Surrogate-model predictions (not first-principles results):

compound	symmetry	system	functional	remark	result
Cs₂CePu₂S₆	C2/m, No. 12	-	ML-r2SCAN+rVV10	-	predicted band gap 0.00 eV
Mn₂NbIn	P4/mmm, No. 123	-	ML-r2SCAN	-	bulk modulus 97 GPa
Li₇In₂IO₁₀	C2/m, No. 12	-	ML-r2SCAN	-	formation energy -1.70 eV per atom
La(111) on a BN(0001) (layered boron nitride type) substrate	-	-	ML-r2SCAN+rVV10 with HSE06 band edges	-	electron barrier 1.67 eV
Ra₂LaCu₂CoO₇	Pbcm, No. 57	-	ML-r2SCAN+U	-	formation energy -2.13 eV per atom
CrIrPd2	P4/mmm	(203) surface	ML-r2SCAN	-	work function 4.70 eV
non-crystalline Ti₀.₇Si₀.₃O₁.₆₆N₀.₂₃	-	-	ML-r2SCAN with HSE06's shift	a learned potential made the glass; this method failed a lab check	predicted Tauc gap 3.75 eV
TlAgW₂F₁₂	P1̄, No. 2	-	ML-r2SCAN+U	-	hole mass 15.9 m_e
Sc₃Ag₄Al₄	F4̄3c, No. 219	-	ML-r2SCAN	-	plasma frequency 2.70 eV
non-crystalline S₅₇Ge₂₇Se₁₂Sb₄	-	-	ML-r2SCAN+rVV10	a learned potential made the glass	Young's modulus 14.2 GPa
InAl₂Sb₃	Cc, No. 9	-	ML-r2SCAN+rVV10	-	mean electron effective mass 0.244 electron masses
amorphous SiO₂/HfO₂ stack with an oxide layer whose cations are 75% tungsten and 25% barium	-	-	ML-r2SCAN	a learned potential made the glass; this method failed a lab check; the HfO2 is largely crystalline	threshold shift -0.631 V
K₂CaGd₃Ag₁₀Br₂₃	Cmc2₁, No. 36	-	ML-r2SCAN+rVV10	-	hole mass 1.70 m_e
YCrCoGe₂	P4/nmm, No. 129	-	ML-r2SCAN	-	bulk modulus 108 GPa
Sr₄Bi₂O	I4/mmm, No. 139	interstitial Sr diffusion, ion charge: 2, path: the easiest	ML-r2SCAN+rVV10 on a learned potential's paths	-	migration barrier 0.73 eV
PbZrO₃/CaZrO₃ (substrate: SrTiO₃(001))	-	-	an ML model of a dielectric-dependent hybrid + spin-orbit coupling	this method failed a lab check	hole barrier from the first layer into the second 1.26 eV
LaScTe2Se	P-42m	-	ML-r2SCAN+rVV10	-	mean electron effective mass 0.53 electron masses
non-crystalline SiO₂–ZnO–MgO–P₂O₅ (39.6 mol% SiO₂, 32.1 mol% ZnO, 21.4 mol% MgO, 7 mol% P₂O₅)	-	-	ML-r2SCAN	a learned potential made the glass	static dielectric constant 7.16
AuCaGeAg	Pm-3m	-	ML-r2SCAN	-	shear modulus 19.3 GPa
non-crystalline Si₀.₉₄B₀.₀₆O₀.₂₁N₁.₁₈	-	-	ML-r2SCAN+rVV10	a learned potential made the glass	Young's modulus 234 GPa
amorphous Zr66Fe21Cu13	-	-	ML-r2SCAN	a learned potential made the glass; the modulus is about 15% above a fully relaxed glass's	Young's modulus 69 GPa
Hf₄MnGe₂Pt₉	I4̄m2, No. 119	-	ML-r2SCAN	-	plasma frequency 2.86 eV
Dy₅Ga₂Te₂	Cmce, No. 64	(0 1 0) slab	ML-RPBE	-	adsorption energy of N by RPBE -1.95 eV
amorphous Si67Pd33 oxynitride with 62% N	-	-	ML-r2SCAN+rVV10	a learned potential made the glass	density 3.98 g/cm³